1. Cu2Mn3Al [P-3m1]: ML-DFT-LDA lead of parallel spins over the best other order -41 meV per magnetic atom
2. TaSb2CrTe8 [P1]: ML-r2SCAN meta-GGA lead of parallel spins over the best other order -4 meV per magnetic atom
3. CoZn2 [R3]: ML-r2SCAN meta-GGA lead of parallel spins over the best other order -1 meV per magnetic atom
4. O3RbRu [Pnma]: ML-r2SCAN meta-GGA lead of parallel spins over the best other order -194 meV per magnetic atom
5. CuFeN32Ni14Th16 [I4]: ML-r2SCAN meta-GGA lead of parallel spins over the best other order -3 meV per magnetic atom
6. CuO3Ru [P21]: ML-r2SCAN meta-GGA lead of parallel spins over the best other order -46 meV per magnetic atom
7. Ca7MnZr12O32 [Cm]: ML-r2SCAN meta-GGA lead of parallel spins over the best other order 0 meV per magnetic atom
8. CoMn2Ni [P4/mmm]: ML-r2SCAN meta-GGA lead of parallel spins over the best other order 93 meV per magnetic atom
9. Pd15Ni2Sn [P4/nmm]: ML-r2SCAN meta-GGA lead of parallel spins over the best other order 6 meV per magnetic atom
10. CuN2O6 [C2/c]: ML-r2SCAN+D4 lead of parallel spins over the best other order -5 meV per magnetic atom
11. Mn2AlTaO6 [R3]: ML-r2SCANh lead of parallel spins over the best other order -25 meV per magnetic atom
12. Fe4In2Sb5Th2Ti8 [Fmm2]: ML-r2SCAN meta-GGA lead of parallel spins over the best other order -4 meV per magnetic atom
13. NbCo2Cu [R-3m]: ML-r2SCAN meta-GGA lead of parallel spins over the best other order -36 meV per magnetic atom
14. Ag16Gd7HfO32 [P1]: ML-r2SCAN+U lead of parallel spins over the best other order 0 meV per magnetic atom
15. Mn4Zn3Ga21Fe12 [I222]: ML-r2SCAN meta-GGA lead of parallel spins over the best other order -11 meV per magnetic atom
16. Li2HfNiO4 [Aea2]: ML-r2SCAN+U lead of parallel spins over the best other order -29 meV per magnetic atom